Rough figures, taken from calculations and perturbed at random.

With approximate DFT-r2SCAN, the band offset shift (GaAs − Ge) for substitutional Se on the Ge site at the GaAs/Ge(001) interface (0.78×10¹⁴ per cm²) is 0.2 eV.
Next is a NiAl/GaAs(100) Schottky contact (remark: this method failed a lab check: a barrier's change between two contacts on one III–V crystal; this method failed a lab check: a barrier's change between two nitrides or other such compounds on Si or Ge), where approximate r2SCAN with HSE06 band edges puts the p-type barrier height at 0.19 eV.
Evaluating the metastable E(2-/-) - E$_{VBM}$ for Ge on Si's site next to Ge on Si's site in alpha-quartz SiO2 (P3221) (remark: Ge_Si–Ge_Si(-2) has rearranged away from the named sites; some electrons of Ge_Si–Ge_Si(-2) may be the host's own; the host may rearrange around Ge_Si–Ge_Si(-2)) with approximate DFT-r2SCAN gives about 6.9 eV.
When Ru2Si on AlGaN2(000-1) (remark: this method failed its lab check) is treated with approximate r2SCAN with HSE06 band edges, the n-type barrier height is about 1.68 eV.
Turning to I4/mmm Ca4As2O(001) on Pnna GeAsSe(001), the approximate r2SCAN+rVV10 work of separation amounts to about 0.67 J m⁻².
Approximate DFT-HSE06 puts the binding energy E$_b$ for Mg$_\text{Ga}^{-}$ + Mn$_\text{Ga}^{-}$ → (Mg$_\text{Ga}$–Mn$_\text{Ga}$)$^{2-}$ (energy released on pairing) for a magnesium–manganese defect pair (Mg$_\text{Ga}$–Mn$_\text{Ga}$) in GaN at about -0.47 eV.
For an antimony–tellurium defect pair (Sb$_\text{Si}$–Te$_\text{Si}$) in Si, approximate DFT-r2SCAN gives the lowest energy found at a separation of 3.85 Å relative to the nearest-neighbor pair (charge state +3) as -0.12 eV.
For reference, the approximate r2SCAN+rVV10 with HSE06 band edges n-type barrier height for TiN(001) deposited on ZrO2-terminated BaZrO$_3$(001) is 1.28 eV.
Note that the approximate DFT-r2SCAN energy change on moving the impurity from the main interface site to the As site in the 7th atomic layer of In$_{0.5}$Ga$_{0.5}$As for P substituting for As at the In$_{0.5}$Al$_{0.5}$As/In$_{0.5}$Ga$_{0.5}$As(001) heterointerface (1.44×10¹⁴ per cm²) is about 0.1 eV.
Checked the approximate DFT-HSE06 metastable E$_{CBM}$ - E(-/0) for Nb on Hf's site next to Sr on Hf's site in monoclinic HfO2 (P21/c) and got 4.90 eV.
With exchange and correlation described by approximate r2SCAN+rVV10 with HSE06 band edges, the VBO (film − the substrate) for a film of CaMg$_2$N$_2$(0001) on RbLuO$_2$(0001) is -0.1 eV.
The approximate DFT-r2SCAN value of the energy at the top of the highest solute-atom jump for vacancy-assisted diffusion of substitutional scandium on aluminum sites in AlAs (-3 charge state) is about 0.86 eV.
If approximate DFT-r2SCAN is used for P on Si's site next to Y on Zr's site in ZrSiO4 (I41/amd), the resulting binding energy E$_b$ for P$_\text{Si}^{+}$ + Y$_\text{Zr}^{-}$ → (P$_\text{Si}$–Y$_\text{Zr}$)$^{0}$ (energy released on pairing) is about 0.3 eV.
The value we adopt for the approximate r2SCAN+rVV10 work of separation of Ga$_7$Te$_{10}$(01$\bar{1}$2) grown on cubic CdSe(110) is 0.40 J m⁻².
The approximate DFT-HSE06 relative energy (Ga site in bulk-like In$_{0.25}$Ga$_{0.75}$As vs. main interface site) for tin sitting on gallium or indium sites where the In$_{0.25}$Ga$_{0.75}$As layer meets the underlying GaAs(001) (1.56×10¹⁴ per cm²) is 0.0 eV.
For an antimony–antimony defect pair (Sb$_\text{Si}$–Sb$_\text{Si}$) in Si, the binding energy E$_b$ for neutral defects (energy released on pairing) expected from approximate DFT-HSE06 is -0.37 eV.
For the binding energy E$_b$ for n-type limit, E$_F$ = E$_c$ (energy released on pairing) of Cl on C's site next to Si on C's site in 4H-SiC (P63mc), approximate DFT-HSE06 yields -0.10 eV.
